NaCa3ZnGeBrN4 in P-1 was studied in ML-DFT-r2SCAN, where its ε_s equals 13.6.
Within ML-r2SCAN and r2SCAN+rVV10, NaAgCdSe₂ in No. 156 is found to have an ε_s of 14.2.
Cu₂GeO₃ in No. 36 was studied in ML-DFT-r2SCAN, where its ε_s equals 9.6.
Within ML-r2SCAN+U and HSE06, Mg₂V₃O₈ in No. 186 is found to have an ε_s of 23.5.
RaAcCd₂AsP₂ in No. 8 was studied in ML-DFT-r2SCAN, where its ε_s equals 22.1.
Within ML-r2SCAN and r2SCAN+rVV10, Ba5SeS4 in R3m is found to have an ε_s of 11.8.
Cs₄Pa₃Bi₅O₁₇ in No. 143 was studied in ML-DFT-r2SCAN, where its ε_s equals 17.1.
Within ML-DFT-r2SCAN, SrSn(AsO₄)₂ in No. 12 is found to have an ε_s of 10.4.
SrTa₂V₄Sn₂S₁₆ in No. 53 was studied in ML-HSEsol, where its ε_s equals 15.1.
Within ML-DFT-HSE06, Na3Tl3Lu4O9 in P21/m is found to have an ε_s of 18.3.
Ba₃La₅Nb₅Zn₂O₂₅ in No. 129 was studied in ML-DFT-HSE06, where its ε_s equals 53.4.
Sr₂MnP₂ in No. 72 was studied in ML-r2SCAN+rVV10 and PBEsol+U, where its ε_s equals 17.0.
Cs₂K₄W₆O₂₁ in No. 14 was studied in ML-DFT-r2SCAN, where its ε_s equals 10.8.
Within ML-DFT-r2SCAN, CsBaNa₆BSe₂O₁₂ in No. 85 is found to have an ε_s of 9.3.
Within ML-r2SCAN and r2SCAN+rVV10, BaBiAlS₄ in No. 11 is found to have an ε_s of 25.0.
Ba₆Sb₂O₁₁ in No. 1 was studied in ML-DFT-r2SCAN, where its ε_s equals 18.9.